Rough figures, taken from calculations and perturbed at random

approximate HSE06 run on alpha-quartz GeO2 (space group P3121), P_Ge substitution paired with a vacant O site (remark: P_Ge–v_O(0) is lower with its parts further apart) finished: energy of the 0/-1 transition above the valence band top = 5.05 eV
approximate HSE06 run on 4H-SiC, vacant carbon site beside boron in place of one silicon atom finished: thermodynamic 0/-1 level above the valence band = 2.57 eV
approximate HSE06 run on Hf0.5Zr0.5O2 in hafnia's polar orthorhombic form, with Hf and Zr in alternate (001) planes, W on Hf's site (remark: some electrons of W_Hf(-3) may be the host's own; some electrons of W_Hf(-4) may be the host's own) finished: ε(-3/-4) referenced to the valence band edge = 5.48 eV
approximate HSE06 run on α-Al2O3, N in place of one O atom beside Ge substituting for Al finished: energy of the 0/-2 transition above the valence band top = 6.6 eV